Machine-learning estimates for known or invented materials:

Compound, Space group, Case, Functional, Remark, Result
KSnPS4, No. 4, "Al_Sn, growth conditions most conducive to defect formation", ML-r²SCAN with HSE06 band edges, further charges may be stable, defect formation energy E^f for a mid-gap Fermi level 1.36 eV
MgHg4S5, No. 119, H_i, "an ML model of the study of a defect (r²SCAN+rVV10, against HSE06's band edges)", further charges may be stable, defect formation energy at mid-gap under the most favorable growth conditions 0.50 eV
selenium(VI) oxide, No. 62, Cl_O, "an ML model of the study of a defect (r²SCAN, against HSE06's band edges)", further charges may be stable, defect formation energy at mid-gap under the most favorable growth conditions 2.59 eV
MgGeAsP, I212121, "Mg on Ge's site, in the growth that favours it most", ML-r²SCAN+rVV10 with HSE06 band edges, further charges may be stable, defect formation energy E^f for a mid-gap Fermi level 1.63 eV
alpha-bismuth orthotantalate, -, Ti_Ta, "an ML model of the study of a defect (r²SCAN, against HSE06's band edges)", further charges may be stable, defect formation energy at mid-gap under the most favorable growth conditions 0.15 eV
InAl7As8, No. 216, Fe_i, "an ML model of the study of a defect (r²SCAN, against HSE06's band edges)", further charges may be stable, defect formation energy at mid-gap under the most favorable growth conditions 2.32 eV
Cd2TeSe, No. 115, Cr_Se, "an ML model of the study of a defect (r²SCAN+rVV10, against HSE06's band edges)", further charges may be stable, defect formation energy at mid-gap under the most favorable growth conditions 1.91 eV
ZrSi2O6, No. 15, H_i, "an ML model of the study of a defect (r²SCAN, against HSE06's band edges)", further charges may be stable, defect formation energy at mid-gap under the most favorable growth conditions 0.94 eV
dicalcium diphosphate, No. 12, "P_i, growth conditions most conducive to defect formation", ML-r²SCAN with HSE06 band edges, further charges may be stable, defect formation energy E^f for a mid-gap Fermi level 4.82 eV
Ba2SiSe4, No. 11, "F_Se, growth conditions most conducive to defect formation", ML-r²SCAN+rVV10 with HSE06 band edges, further charges may be stable, defect formation energy E^f for a mid-gap Fermi level 1.43 eV
CuNbO3, No. 12, "Zr_Nb, growth conditions most conducive to defect formation", ML-r²SCAN with HSE06 band edges, further charges may be stable, defect formation energy E^f for a mid-gap Fermi level -0.03 eV
post-titanite CaGe2O5, -, "La_Ca, growth conditions most conducive to defect formation", ML-r²SCAN with HSE06 band edges, further charges may be stable, defect formation energy E^f for a mid-gap Fermi level -0.76 eV
CuZn2GaTe4, No. 121, Sn_Zn, "an ML model of the study of a defect (r²SCAN, against HSE06's band edges)", further charges may be stable, defect formation energy at mid-gap under the most favorable growth conditions 1.44 eV
strontium sulphate, No. 62, "N_O, growth conditions most conducive to defect formation", ML-r²SCAN with HSE06 band edges, further charges may be stable, defect formation energy E^f for a mid-gap Fermi level 2.41 eV
PtP2O6, No. 53, "P_i, growth conditions most conducive to defect formation", ML-r²SCAN with HSE06 band edges, further charges may be stable, defect formation energy E^f for a mid-gap Fermi level 7.05 eV
La2SeO6, No. 142, N_O, "an ML model of the study of a defect (r²SCAN, against HSE06's band edges, with one trapped carrier's self-interaction removed)", further charges may be stable, defect formation energy at mid-gap under the most favorable growth conditions 4.19 eV
CuZn2O3, No. 44, "Zn_i, growth conditions most conducive to defect formation", ML-r²SCAN with HSE06 band edges, further charges may be stable, defect formation energy E^f for a mid-gap Fermi level 2.23 eV
dibismuth triselenide, No. 12, "I_Se, growth conditions most conducive to defect formation", ML-r²SCAN+rVV10 with HSE06 band edges, further charges may be stable, defect formation energy E^f for a mid-gap Fermi level 0.48 eV
NaBaP3O9, P212121, "Mg on Na's site, in the growth that favours it most", ML-r²SCAN with HSE06 band edges, further charges may be stable, defect formation energy E^f for a mid-gap Fermi level 0.56 eV
K9Rb3Sb4Te7Se5, No. 11, "P_Te, growth conditions most conducive to defect formation", ML-r²SCAN+rVV10 with HSE06 band edges, further charges may be stable, defect formation energy E^f for a mid-gap Fermi level 1.41 eV
Pb3CdI8, No. 186, Yb_Pb, "an ML model of the study of a defect (r²SCAN+rVV10, against HSE06's band edges, with one trapped carrier's self-interaction removed)", further charges may be stable, defect formation energy at mid-gap under the most favorable growth conditions 0.24 eV
CaB4S7, No. 31, "P_S, growth conditions most conducive to defect formation", ML-r²SCAN with HSE06 band edges, further charges may be stable, defect formation energy E^f for a mid-gap Fermi level 0.94 eV
LaGaIr2S6, No. 11, "Ir_La, growth conditions most conducive to defect formation", ML-r²SCAN with HSE06 band edges, further charges may be stable, defect formation energy E^f for a mid-gap Fermi level 2.23 eV
Na2Zn3F8, No. 12, "V_F, growth conditions most conducive to defect formation", ML-r²SCAN with HSE06 band edges, further charges may be stable, defect formation energy E^f for a mid-gap Fermi level 0.04 eV